Surrogate-model predictions

Pm-3m ScAl3(111) on Cmcm NiB(010); ML-r2SCAN+rVV10; interfacial work of separation: 2.99 J/m²